Approximate values from a learned model for real and hypothetical materials (not simulated directly):

ML-r2SCAN meta-GGA run on La3NiHf4 (P4/mmm) finished: width of hyperbolic range = 0.000 eV
ML-r2SCAN meta-GGA run on intermetallic Ag2MgAl (R3m, No. 160) finished: width of hyperbolic range = 0.000 eV
ML-r2SCAN meta-GGA run on intermetallic Mg6NiPt5 (Immm, No. 71) finished: width of hyperbolic range = 0.000 eV
ML-r2SCAN meta-GGA run on erbium niobium germanide ErNbGe (I4/mmm, No. 139) finished: width of hyperbolic range = 0.000 eV
ML-r2SCAN meta-GGA run on intermetallic Zn5Fe2CoSn (I4/mmm, No. 139) finished: width of hyperbolic range = 0.000 eV
ML-r2SCAN meta-GGA run on LaIn2Sn2 (C2/m) finished: width of hyperbolic range = 0.000 eV
ML-r2SCAN meta-GGA run on tantalum zinc oxide Ta3ZnO (C2/m, No. 12) finished: width of hyperbolic range = 0.000 eV
ML-r2SCAN meta-GGA run on intermetallic Ca2Cu3Sc (Cm, No. 8) finished: width of hyperbolic range = 0.000 eV
ML-r2SCAN meta-GGA run on intermetallic Sm2Y4Sn9Ir6 (C2/m, No. 12) finished: width of hyperbolic range = 0.000 eV
ML-r2SCAN meta-GGA run on strontium nickel gold germanide SrNiAu2Ge2 (P-3m1, No. 164) finished: width of hyperbolic range = 0.472 eV
ML-r2SCAN meta-GGA run on intermetallic SnScTa2 (P4/mmm, No. 123) finished: width of hyperbolic range = 0.000 eV
ML-r2SCAN meta-GGA run on Pr2Mg7AlRu2 (Pmm2) finished: width of hyperbolic range = 0.000 eV
ML-r2SCAN meta-GGA run on NiRuTe4 (P21/c) finished: width of hyperbolic range = 0.000 eV
ML-r2SCAN meta-GGA run on intermetallic Fe3Pt4Al (Pmmm, No. 47) finished: width of hyperbolic range = 0.000 eV
ML-r2SCAN meta-GGA run on intermetallic In4GaSn4 (P2/m, No. 10) finished: width of hyperbolic range = 0.000 eV
ML-r2SCAN meta-GGA run on intermetallic Ti3IrNi2 (Cmmm, No. 65) finished: width of hyperbolic range = 0.000 eV
ML-r²SCAN+rVV10 run on LaY4SnBiTe4 (P-3m1, No. 164) finished: width of hyperbolic range = 0.000 eV
ML-r2SCAN meta-GGA run on Sr2Mg3Zn16Ga3Pd3 (R3m, No. 160) finished: width of hyperbolic range = 0.000 eV
ML-r2SCAN meta-GGA run on YMg6Hf (Cmmm) finished: width of hyperbolic range = 0.000 eV
ML-r2SCAN meta-GGA run on Mg4FeCo7Ge6 (Pm) finished: width of hyperbolic range = 0.000 eV
ML-r2SCAN meta-GGA run on Ba4Ga (Cmme) finished: width of hyperbolic range = 0.000 eV
ML-r2SCAN meta-GGA run on Ca2PdCuGa4 (Amm2) finished: width of hyperbolic range = 0.000 eV
ML-r2SCAN meta-GGA run on In2Ir5SnB2 (P4/mbm) finished: width of hyperbolic range = 0.000 eV
ML-r2SCAN meta-GGA run on lanthanum rhodium germanide LaRhGe (P4/nmm, No. 129) finished: width of hyperbolic range = 0.000 eV
ML-r2SCAN meta-GGA run on intermetallic Mg2Pt4BiGa3 (P-4m2, No. 115) finished: width of hyperbolic range = 0.000 eV
ML-r2SCAN meta-GGA run on Mg10SnBa6 (P-31m) finished: width of hyperbolic range = 0.000 eV
ML-r2SCAN meta-GGA run on Sr6MgPd (Amm2) finished: width of hyperbolic range = 0.000 eV
ML-r2SCAN meta-GGA run on intermetallic Hf2Au6Al (C2/m, No. 12) finished: width of hyperbolic range = 0.000 eV
ML-r2SCAN meta-GGA run on P2Al3Sn (P-4m2) finished: width of hyperbolic range = 0.583 eV
ML-r2SCAN meta-GGA run on intermetallic Zr5TiIn4 (P4/mmm, No. 123) finished: width of hyperbolic range = 0.000 eV
ML-r2SCAN meta-GGA run on Co2SnIn (I4/mmm) finished: width of hyperbolic range = 0.000 eV
ML-r²SCAN+rVV10 run on magnesium tin sulfide MgSn3S4 (Cmmm, No. 65) finished: width of hyperbolic range = 0.000 eV